compound, theory, result
YF3(101) [Pnma]/HgCdTe2(112) [P-4m2] [zincblende (110)], ML-r²SCAN+rVV10 with HSE06 band edges, conduction band offset (YF3 relative to HgCdTe2) 4.35 eV
"F-43m BeTe(110) on Fm-3m Mg2Sn(110), fit 4", ML-r²SCAN+rVV10 with HSE06 band edges, conduction band offset (BeTe relative to Mg2Sn) 1.15 eV
"CaZrO3(001) [Pnma]/Si(110) [Fd-3m], lattice match 3", ML-r²SCAN+rVV10 with HSE06 band edges, conduction band offset (CaZrO3 relative to Si) 0.45 eV
"F-43m BN(110) on R-3m Ca2PI(10-14), fit 2", ML-r²SCAN+rVV10 with HSE06 band edges, conduction band offset (BN relative to Ca2PI) 0.81 eV